Formula	Theory	Remark	n(633 nm)
amorphous 40.4SnO2–30.6ZnO–19.7HfO2–9.3In2O3 (mol%)	ML-r²SCAN with HSE06's shift	a learned potential made the glass; this method failed a lab check	2.06
amorphous La45Hf28Se27 oxide	ML-r²SCAN with HSE06's shift	a learned potential made the glass; this method failed a lab check	2.01
amorphous 23.4Y2O3–46.8HfO2–18.4La2O3–11.3SiO2 (mol%)	ML-r²SCAN with HSE06's shift	a learned potential made the glass; this method failed a lab check	2.00
amorphous 43.8In2O3–21.5Ga2O3–34.7ZnO (mol%)	ML-r²SCAN with HSE06's shift	a learned potential made the glass; this method failed a lab check	2.07
amorphous 91.3HfO2–6.5Al2O3–2.2Y2O3 (mol%)	ML-r²SCAN with HSE06's shift	a learned potential made the glass; this method failed a lab check	2.05
amorphous P34Hf33Al20Ni13 oxide	ML-r²SCAN with HSE06's shift	a learned potential made the glass; this method failed a lab check	1.75
amorphous 43ZnO–29WO3–24SiO2–4GeO2 (mol%)	ML-r²SCAN with HSE06's shift	a learned potential made the glass; this method failed a lab check	1.80
amorphous 37.1Al2O3–38.7SnO2–16.9In2O3–7.3Ga2O3 (mol%)	ML-r²SCAN with HSE06's shift	a learned potential made the glass; this method failed a lab check	1.89
amorphous 41.8Al2O3–58.2ZnO (mol%)	ML-r²SCAN with HSE06's shift	a learned potential made the glass; this method failed a lab check	1.76
amorphous 51.2GeO2–22Ta2O5–26.8SiO2 (mol%)	ML-r²SCAN with HSE06's shift	a learned potential made the glass; this method failed a lab check	1.77
amorphous 55.2Ta2O5–20.8TiO2–19.2SiO2–4.8Ga2O3 (mol%)	ML-r²SCAN with HSE06's shift	a learned potential made the glass; this method failed a lab check	2.03
amorphous 69.5Y2O3–16.9CaO–13.6GeO2 (mol%)	ML-r²SCAN with HSE06's shift	a learned potential made the glass; this method failed a lab check	1.96
amorphous 45Ta2O5–29Nb2O5–26La2O3 (mol%)	ML-r²SCAN with HSE06's shift	a learned potential made the glass; this method failed a lab check	2.09
amorphous 33.3Al2O3–66.7PbO (mol%)	ML-r²SCAN with HSE06's shift	a learned potential made the glass; this method failed a lab check	2.08
amorphous 72.4Al2O3–27.6MgO (mol%)	ML-r²SCAN with HSE06's shift	a learned potential made the glass; this method failed a lab check	1.66
amorphous La50Al29Zr21 oxide	ML-r²SCAN with HSE06's shift	a learned potential made the glass; this method failed a lab check	1.99
amorphous Hf74Si14Al12 oxide	ML-r²SCAN with HSE06's shift	a learned potential made the glass; this method failed a lab check	1.97
a-Si0.65Al0.19Y0.16O1.07N0.503	ML-r²SCAN with HSE06's shift	a learned potential made the glass; this method failed a lab check	1.78
amorphous 53.6SiO2–19B2O3–27.4GeO2 (mol%)	ML-r²SCAN with HSE06's shift	a learned potential made the glass; this method failed a lab check	1.50
amorphous Y58Ti42 oxide	ML-r²SCAN with HSE06's shift	a learned potential made the glass; this method failed a lab check	2.13
amorphous Hf64Na27Y9 oxynitride with 50% N	ML-r²SCAN with HSE06's shift	a learned potential made the glass; this method failed a lab check	2.30
a-Si0.69Hf0.31O1.634N0.244	ML-r²SCAN with HSE06's shift	a learned potential made the glass; this method failed a lab check	1.73
a-Ta0.64Si0.21W0.15O1.589N0.588	ML-r²SCAN with HSE06's shift	a learned potential made the glass; this method failed a lab check	2.20
amorphous 70TiO2–30ZrO2 (mol%)	ML-r²SCAN with HSE06's shift	a learned potential made the glass; this method failed a lab check	2.36